Predictions of a model fitted to DFT for real and hypothetical materials (not calculations).

Compound; Method; Remark; Barrier height Φ_Bn [eV]
WS2 monolayer/Cu (111) interface; ML-r2SCAN+rVV10 with HSE06 band edges; this method failed a lab check; 0.56
InSe monolayer/Os (0001) interface; ML-r2SCAN+rVV10 with HSE06 band edges; this method failed a lab check; 0.74
PtSe2 monolayer/CoSi2 (110) interface; ML-r2SCAN+rVV10 with HSE06 band edges; this method failed a lab check; 0.95
SnS2 monolayer/ZrSiS interface; ML-r2SCAN+rVV10 with HSE06 band edges; this method failed a lab check; 0.26
SnS monolayer/TiN (110) interface; ML-r2SCAN+rVV10 with HSE06 band edges; this method failed a lab check; 1.05
monolayer HfS2 on Sb(0001); ML-r2SCAN+rVV10 with HSE06 band edges; this method failed a lab check; 0.24
monolayer SnS on Tl(0001); ML-r2SCAN+rVV10 with HSE06 band edges; this method failed a lab check; 0.63
monolayer GeS on NbS2; ML-r2SCAN+rVV10 with HSE06 band edges; this method failed a lab check; 2.21